{"compound": "crystalline W3MoN4 on amorphous Al2O3 with 7 O/nm² between them", "method": "ML-DFT-r2SCAN", "remark": "a learned potential made the glass; this method failed a lab check", "effective work function [eV]": 5.77}